compound & functional & n-type barrier height [eV] \\
\hline
Al$_{2}$SiO$_{5}$ (001) covered by CuAu (101) & ML-r2SCAN+rVV10 with HSE06 band edges & 3.89 \\